Surrogate-model predictions (not simulated directly)

ML-r²SCAN+rVV10 run on GaIn2As3 (I-4m2) finished: gravimetric heat capacity at constant volume (298 K) = 0.269 J/(g K)